Output of a DFT surrogate for real and hypothetical materials (not first-principles results):

ML-r²SCAN run on Mg₂VO₄Cl (Pbcm) finished: effective mass (holes) = 3.6 m_0
ML-r2SCAN, averaged at 300 K, over all directions run on BaNa₂ScCr₁₁S₂₀ (P2/m) finished: direction-averaged hole mass = 4.2 m_0
ML-r2SCAN+rVV10 run on Tl₂PaPu₂S₆ (C2/m) finished: effective mass (holes) = 16.9 m_0
ML-r2SCAN+U+rVV10 run on Cs₂MgNiCl₆ (P3̄m1) finished: effective mass (holes) = 4.4 m_0